Values estimated by a neural network for real and hypothetical materials (not simulated directly):

We ran ML-r2SCAN+rVV10 on CsRb4Sr8Mg3Bi2Sb6 in Cm and found that its energy distance from the lowest conduction band to the next is 0.37 eV.

When SrSbSe3 in P212121, #19 is calculated with ML-r2SCAN+rVV10, the energy distance from the lowest conduction band to the next is 0.01 eV.

We ran ML-r2SCAN+rVV10 on CsRbCuAg2Cl6 in P-1 and found that its energy distance from the lowest conduction band to the next is 2.41 eV.

We ran ML-r2SCAN+rVV10 on PtTeO3 in P21/m, #11 and found that its energy distance from the lowest conduction band to the next is 0.38 eV.

When SrTe2O6 in P21/m, #11 is calculated with ML-r²SCAN, the energy distance from the lowest conduction band to the next is 0.14 eV.

We ran ML-r²SCAN on Ta3Sr2LiO10 in P4/mmm, #123 and found that its energy distance from the lowest conduction band to the next is 0.28 eV.

We ran ML-r²SCAN on UPbTl2O6 in Fm-3m, #225 and found that its energy distance from the lowest conduction band to the next is 0.26 eV.

We ran ML-r2SCAN+rVV10 on F12H18IN in P21, #4 and found that its energy distance from the lowest conduction band to the next is 0.16 eV.

When InNaCs2Cl6 in P21/c, #14 is calculated with ML-r2SCAN+rVV10, the energy distance from the lowest conduction band to the next is 0.46 eV.

We ran ML-r²SCAN on BaAc2O4 in P-1 and found that its energy distance from the lowest conduction band to the next is 0.71 eV.

When TaRaF7 in P21/m, #11 is calculated with ML-r²SCAN, the energy distance from the lowest conduction band to the next is 0.01 eV.

We ran ML-r²SCAN on Sr2PO3N in Pnma, #62 and found that its energy distance from the lowest conduction band to the next is 0.30 eV.

We ran ML-r2SCAN+rVV10 on SnLa2Se4 in C2/m, #12 and found that its energy distance from the lowest conduction band to the next is 0.52 eV.

When BiAg6GaSc2Tm2S12 in C2/c, #15 is calculated with ML-r²SCAN, the energy distance from the lowest conduction band to the next is 0.17 eV.

When ZrLi2K2O4 in C2/m, #12 is calculated with ML-r²SCAN, the energy distance from the lowest conduction band to the next is 0.82 eV.

We ran ML-r²SCAN on CsLu(SO4)2 in P-3 and found that its energy distance from the lowest conduction band to the next is 0.53 eV.

We ran ML-r²SCAN on Sc14Ca12O33 in P21, #4 and found that its energy distance from the lowest conduction band to the next is 0.09 eV.

When C10H17N3O5Bi in P21, #4 is calculated with ML-r2SCAN+rVV10, the energy distance from the lowest conduction band to the next is 0.00 eV.

When SrSeO3 in P1, #1 is calculated with ML-r²SCAN, the energy distance from the lowest conduction band to the next is 0.17 eV.

We ran ML-r²SCAN on InSr3N3 in Pnma, #62 and found that its energy distance from the lowest conduction band to the next is 0.42 eV.

We ran ML-r2SCAN+rVV10 on PrOBr in P4/nmm, #129 and found that its energy distance from the lowest conduction band to the next is 0.21 eV.

We ran ML-r2SCAN+rVV10 on ScSr3P3 in Pnma, #62 and found that its energy distance from the lowest conduction band to the next is 0.01 eV.

When TbHV4O12 in P21/c, #14 is calculated with ML-r²SCAN, the energy distance from the lowest conduction band to the next is 0.00 eV.

When AuAgBa2O4 in C2/m, #12 is calculated with ML-r²SCAN, the energy distance from the lowest conduction band to the next is 1.13 eV.

We ran ML-r2SCAN+rVV10 on MgAsP in Fmm2 and found that its energy distance from the lowest conduction band to the next is 0.52 eV.

When Ag3YTe3 in R-3, #148 is calculated with ML-r²SCAN, the energy distance from the lowest conduction band to the next is 0.26 eV.

We ran ML-r²SCAN on Ti2GaCsO6 in Immm, #71 and found that its energy distance from the lowest conduction band to the next is 0.15 eV.

When CrS4Br in I4/m, #87 is calculated with ML-r2SCAN+rVV10, the energy distance from the lowest conduction band to the next is 0.16 eV.

When Al2Cs2H2O3 in C2/m, #12 is calculated with ML-r²SCAN, the energy distance from the lowest conduction band to the next is 0.49 eV.

When In3Na9Te8Cl8 in C2/m, #12 is calculated with ML-r2SCAN+rVV10, the energy distance from the lowest conduction band to the next is 0.44 eV.

When P10H16ClN3O3 in P-1, #2 is calculated with ML-r2SCAN+rVV10, the energy distance from the lowest conduction band to the next is 0.05 eV.

When Tl5KS8 in C2/m, #12 is calculated with ML-r²SCAN, the energy distance from the lowest conduction band to the next is 0.61 eV.